Surrogate-model predictions

* ε-GaSe (0001)/orthorhombic SrGa2Te4 (110) interface: surrogate r2SCAN+rVV10 interface separation energy 0.21 J m⁻²
* Fm-3m LuN(100) on Fd-3m Ca2Ta2O7(100): surrogate r2SCAN+rVV10 interface separation energy 1.01 J m⁻²
* interface between Zn (0001) and thortveitite-type Sc2Si2O7 (110): surrogate r2SCAN+rVV10 (remark: this method failed a lab check: a work of adhesion's change between two substrates) work of interfacial separation per unit area 0.42 J m⁻²
* Au(001) on VSi-ended V3Si(001) (A15 structure): surrogate r2SCAN+rVV10 (remark: this method has passed no lab check, and failed one on pairs that react) work of interfacial separation per unit area 3.33 J m⁻²
* antiperovskite Ti3InN (110)/hexagonal Hf (0001) interface: surrogate r2SCAN+rVV10 interface separation energy 3.8 J m⁻²
* cubic LaMg (111)/tetragonal Mn2Au (001) interface: surrogate r2SCAN+rVV10 interface separation energy 2.36 J m⁻²
* I-42d CuGaS2(101) on P-3m1 SrZn2P2(10-11): surrogate r2SCAN+rVV10 interface separation energy 0.7 J m⁻²
* cubic LuPd (110)/α-Ga (100) interface: surrogate r2SCAN+rVV10 interface separation energy 2.26 J m⁻²
* orthorhombic Ca3SiO (100)/cubic RbCl (110) interface: surrogate r2SCAN+rVV10 interface separation energy 0.52 J m⁻²
* Pm-3m Ti3AlC(100) on Pnma BaH2(001): surrogate r2SCAN+rVV10 (remark: this method failed a lab check: work of separation) interface separation energy 1.41 J m⁻²
* tetragonal Bi2O2Te (101)/rhombohedral BaNiF6 (10-10) interface: surrogate r2SCAN+rVV10 interface separation energy 0.76 J m⁻²
* hexagonal Pt2Si3 (0001)/orthorhombic Cr3C2 (001) interface: surrogate r2SCAN+rVV10 interface separation energy 3.79 J m⁻²
* bcc V (100)/cubic Ir (110) interface: surrogate r2SCAN+rVV10 interface separation energy 6.12 J m⁻²
* tetragonal CoPt (101)/rutile IrO2 (101) interface: surrogate r2SCAN+rVV10 interface separation energy 3.11 J m⁻²
* B2 TiTc (110)/SnSe (100) [Pnma] interface: surrogate r2SCAN+rVV10 (remark: this method failed a lab check: work of separation) interface separation energy 2.21 J m⁻²
* P42/mnm CrO2(100) on P213 PtAl(110): surrogate r2SCAN+rVV10 interface separation energy 2.27 J m⁻²
* interface between Ir (001) and tugarinovite-type MoO2 (−101): surrogate r2SCAN+rVV10 (remark: this method has passed no lab check, and failed one on pairs that react) work of interfacial separation per unit area 2.41 J m⁻²
* cubic SrHg (111)/fcc Ag (111) interface: surrogate r2SCAN+rVV10 interface separation energy 1.54 J m⁻²
* cubic K2SnCl6 (111)/rhombohedral Sb2TeSe2 (0001) interface: surrogate r2SCAN+rVV10 interface separation energy 0.25 J m⁻²
* hexagonal Co (0001)/hexagonal MnAs (10-10) interface: surrogate r2SCAN+rVV10 interface separation energy 2.53 J m⁻²
* C2/m Hf2Te(100) on I4/mcm Mo5Si3(100): surrogate r2SCAN+rVV10 interface separation energy 2.77 J m⁻²
* Fm-3m Co2MnGe(111) on P4/nmm LaOF(101): surrogate r2SCAN+rVV10 (remark: this method failed a lab check: work of separation) interface separation energy 1.65 J m⁻²
* P63/mmc TiSe(10-10) on Fm-3m Ag(111): surrogate r2SCAN+rVV10 interface separation energy 1.04 J m⁻²
* cubic CuBr (110)/pyrochlore La2Zr2O7 (110) interface: surrogate r2SCAN+rVV10 interface separation energy 0.48 J m⁻²
* orthorhombic FeSe2 (101)/tetragonal AgIn5Se8 (001) interface: surrogate r2SCAN+rVV10 interface separation energy 0.58 J m⁻²
* Fm-3m PaAs(100) on P-6m2 MoP(0001): surrogate r2SCAN+rVV10 interface separation energy 3.94 J m⁻²
* orthorhombic SrZrO3 (001)/tetragonal CuGaS2 (101) interface: surrogate r2SCAN+rVV10 interface separation energy 1.04 J m⁻²
* antifluorite Rh2P (110)/perovskite LaRhO3 (100) interface: surrogate r2SCAN+rVV10 (remark: this method failed a lab check: work of separation) interface separation energy 2.14 J m⁻²
* fcc Co (111)/triclinic CaGe2O5 (010) interface: surrogate r2SCAN+rVV10 (remark: this method failed a lab check: work of separation) interface separation energy 1.44 J m⁻²
* hexagonal NbSe2 (0001)/cubic Rb2SnCl6 (111) interface: surrogate r2SCAN+rVV10 (remark: this method failed a lab check: work of separation) interface separation energy 0.27 J m⁻²
* interface between Tl (0001) and rhombohedral MoB2-type MoB2 (10−14): surrogate r2SCAN+rVV10 (remark: this method has passed no lab check, and failed one on pairs that react) work of interfacial separation per unit area 1.58 J m⁻²
* AuCu3-type TmIn3 (100)/hexagonal NbN (10-12) interface: surrogate r2SCAN+rVV10 interface separation energy 3.05 J m⁻²